GdLiO2 in I41/amd, tetragonal by ML-DFT-r2SCAN → phonon free energy at 298 K 24 meV/atom